# Estimates from a network trained on simulations for materials that may not exist

Compound  Space group  System  Method  Result
NiPY  P63/mmc  neutral missing yttrium atom (v_Y), at the Y-rich extreme  ML-r²SCAN  E_form 4.42 eV
Cu6Pd2Pt3Zn  R-3  -  ML-r²SCAN  elastic shear modulus 56 GPa